Estimated by a model fitted to DFT

{"formula": "TaN(101̄0) (P6̄m2)/Mo₅Si₃(110) (I4/mcm)", "xc": "ML-predicted r2SCAN+rVV10", "interfacial work of separation [J m-2]": 2.57}
{"formula": "AuSn₄(110) (Ccce)/Ti₅Si₄(001) (P4₁2₁2)", "xc": "ML-predicted r2SCAN+rVV10", "interfacial work of separation [J m-2]": 2.5}